Within an ML model of the study of a defect (r2SCAN, against HSE06's band edges), Ni on Al's site in Al2O3 (R-3c) (remark: further charges may be stable) is found to have a defect's formation energy in mid-gap, under the growth that favours it of 0.00 eV. The Au interstitial in PdS (P4_2/m) was studied in an ML model of the study of a defect (r2SCAN, against HSE06's band edges) (remark: further charges may be stable), where its defect's formation energy in mid-gap, under the growth that favours it equals 1.31 eV. Interstitial H in GaB3As4 (I-42m) was studied in an ML model of the study of a defect (r2SCAN+rVV10, against HSE06's band edges) (remark: further charges may be stable), where its defect's formation energy in mid-gap, under the growth that favours it equals 2.26 eV. Within ML-r2SCAN with HSE06 band edges, O-site F in Ge2WO5 (C2) (defect formation energy minimized over growth conditions) (remark: further charges may be stable) is found to have a formation energy with Fermi level in mid gap of 0.33 eV. Nb on Hf's site in Ca6HfO8 (Fm-3m) (in the growth that favours it most) was studied in ML-r2SCAN with HSE06 band edges (remark: further charges may be stable), where its formation energy with Fermi level in mid gap equals -0.23 eV. S-site P in Ag2GeS3 (Cmc2_1) (defect formation energy minimized over growth conditions) was studied in ML-r2SCAN with HSE06 band edges (remark: further charges may be stable), where its formation energy with Fermi level in mid gap equals 0.85 eV. Within ML-r2SCAN with HSE06 band edges, Ca-site La in Ca5Si2N6 (C2/m) (defect formation energy minimized over growth conditions) (remark: further charges may be stable) is found to have a formation energy with Fermi level in mid gap of 0.10 eV. Within ML-r2SCAN with HSE06 band edges, the S vacancy in LiBe2AlS4 (P2_1/c) (defect formation energy minimized over growth conditions) (remark: further charges may be stable) is found to have a formation energy with Fermi level in mid gap of 1.99 eV. In-site Ni in Ag2InAlTe4 (I-4) (defect formation energy minimized over growth conditions) was studied in ML-r2SCAN+rVV10 with HSE06 band edges (remark: further charges may be stable), where its formation energy with Fermi level in mid gap equals 0.80 eV. Within ML-r2SCAN with HSE06 band edges, Ba vacancy in BaCl10 (Cmc21) (in the growth that favours it most) (remark: further charges may be stable) is found to have a formation energy with Fermi level in mid gap of 0.94 eV. La-site Zr in La2O2(O2) (C2/m) was studied in an ML model of the study of a defect (r2SCAN, against HSE06's band edges, with one trapped carrier's self-interaction removed) (remark: further charges may be stable), where its defect's formation energy in mid-gap, under the growth that favours it equals 0.99 eV. An As-on-Ca antisite in CaSnAs2 (I-42d) was studied in an ML model of the study of a defect (r2SCAN, against HSE06's band edges) (remark: further charges may be stable), where its defect's formation energy in mid-gap, under the growth that favours it equals 1.03 eV. The F interstitial in Sr2Ta2O7 (Fd-3m) was studied in an ML model of the study of a defect (r2SCAN, against HSE06's band edges) (remark: further charges may be stable), where its defect's formation energy in mid-gap, under the growth that favours it equals 0.93 eV. Hg-site Li in HgCd2O3 (R-3m) was studied in an ML model of the study of a defect (r2SCAN, against HSE06's band edges) (remark: further charges may be stable), where its defect's formation energy in mid-gap, under the growth that favours it equals 2.07 eV. Within ML-r2SCAN+rVV10 with HSE06 band edges, the K vacancy in KGe3As3 (Pnma) (defect formation energy minimized over growth conditions) (remark: further charges may be stable) is found to have a formation energy with Fermi level in mid gap of 0.30 eV. Within ML-r2SCAN+rVV10 with HSE06 band edges, Se-site Br in MgCd3Se4 (P-43m) (defect formation energy minimized over growth conditions) (remark: further charges may be stable) is found to have a formation energy with Fermi level in mid gap of -0.12 eV.